Values estimated by a neural network

Calculations on Hf2Ni on GaP (001) with ML-r2SCAN yield an interfacial energy σ of -0.35 J m-2.
Calculations on NiSi2 on SiGe (110) with ML-r2SCAN yield an interfacial energy σ of 0.92 J m-2.